compound  space group  system  theory  remark  acceptor level (−/0) above E_v [eV]
SnLi2TeS2  Imm2, no. 44  N substituting for S  ML-r2SCAN+rVV10 with HSE06 band edges  further charges may be stable  0.9
ordered Hg0.5Cd0.5Se0.5S0.5  R3m, no. 160  Li substituting for Hg  ML-r2SCAN+rVV10 with HSE06 band edges  further charges may be stable  0.0
CdGa4P4S  R3m  Ge on P's site  ML-HSE06  further charges may be stable  0.4
ZnAlON  Pmc21  C on O's site  ML-HSE06  further charges may be stable  1.6